{"compound": "a-Si0.56Ta0.39Sc0.05O1.4N0.52", "method": "an ML model of a learned potential", "ρ [g/cm³]": 4.69}
{"compound": "Pb15Ni16SnO48", "space_group": "Imm2", "method": "ML-HSE06", "predicted bandgap energy [eV]": 1.05}
{"compound": "Ag2CuGeTe3Se", "space_group": "Cm", "method": "ML-HSE06", "predicted bandgap energy [eV]": 0.00}
{"compound": "a-SiO2-Ta2O5 (27.4 mol% Ta2O5, balance SiO2)", "method": "ML-HSE06", "remark": "a learned potential made the glass", "predicted gap with tail states [eV]": 5.15}
{"compound": "Hf (10-10)–monolayer MoTe2 interface", "method": "ML-r2SCAN+rVV10", "unrelaxed interfacial cleavage energy [J/m²]": 1.74}
{"compound": "a-SiO2-TiO2-Al2O3-P2O5 (32.9 mol% TiO2, 9.4 mol% Al2O3 and 8.2 mol% P2O5, balance SiO2)", "method": "ML-r2SCAN with HSE06's shift", "remark": "a learned potential made the glass; this method failed a lab check", "predicted Tauc gap [eV]": 4.57}
{"compound": "β-(Al0.375Ga0.625)2O3/β-Al1.25In0.25Ga0.5O3 heterostructure, strained to β-AlGaO3 (001)", "method": "an ML model of a dielectric-dependent hybrid + spin-orbit coupling", "remark": "this method failed a lab check", "E_c(β-Al1.25In0.25Ga0.5O3) - E_c(β-Al0.75Ga1.25O3) [eV]": -0.05}
{"compound": "AgGaTeSe", "space_group": "Cc", "system": "Te migration by the interstitial mechanism, charge: 2, path: the easiest", "method": "ML-r2SCAN+rVV10 on a learned potential's paths", "activation barrier for hopping [eV]": 0.21}